formula; symmetry; method; effective hole mass [m_e]
PtAsP; P213; ML-r²SCAN; 0.226